# Predictions of a model fitted to DFT for materials that may not exist

Sr2MnCaTe5 (space group Cmc21) by ML-r2SCAN+rVV10 => estimated energy gap 0.0 eV
melt-quenched amorphous Sn51As41S8 by ML-r2SCAN with HSE06's shift (remark: a learned potential made the glass; this method failed a lab check) => estimated optical band gap (Tauc) 0.3 eV